# Neural-network predictions (not simulated directly)

When Ba₂ZnLu(BO₃)₃ (space group P1̄, no. 2) (evaluated at temperature T = 300 K) is calculated with ML-r2SCAN, the frequency at which the normalised accumulated lattice thermal conductivity reaches 50% is 42.6 cm⁻¹.

When BaPd3Ru2 (space group Pmn21) is calculated with ML-r2SCAN, the elastic modulus c44 is 35.7 GPa.

When NbFeOsGa (space group F4̄3m, no. 216) is calculated with ML-r2SCAN, the Fermi-level DOS including spin-orbit effects is 0.328 per eV per atom.

We ran ML-r2SCAN+rVV10 on TaAs2Po2O (space group P21/m) and found that its T_D is 155 K.

We ran ML-r2SCAN+rVV10 on F4̄3m VFeSb(110)/P6₃mc indium nitride (112̄0) and found that its interfacial dipole energy is -0.20 eV.

When the (100) surface of Hf₂Sb₂S₇ (space group Imm2, no. 44) (from the bulk band edges) is calculated with ML-HSE06, the E_vac − E_CBM is 4.38 eV.

We ran ML-r2SCAN+rVV10 on BaCuTe₂Se₄ (space group I4̄2m, no. 121) and found that its reflectance (λ = 650 nm) is 45.2 %.

We ran ML-r2SCAN+rVV10 shifted to the HSE06 gap on K₃Ba₂Y₂Ag₃Te₈ (space group P2₁/c, no. 14) and found that its 589 nm absorption coefficient due to k-conserving transitions is 0.7 per μm.

When Y₂(HfN₂)₃ (space group C2/m, no. 12) is calculated with ML-r2SCAN shifted to the HSE06 gap, the birefringence at 589 nm is 0.27.

We ran ML-r2SCAN on Ge₁₆TaSi₁₅O₄₈ (space group P1, no. 1) and found that its atomization energy per atom is 5.66 eV/atom.

We ran ML-r2SCAN on Nd6Si3Te2SeO12 (space group Cm) (at 300 K) and found that its ρc_v is 1.97 MJ/(m³ K).

We ran ML-r2SCAN on TaHf4C5 (space group Immm) and found that its bulk modulus (K) is 269 GPa.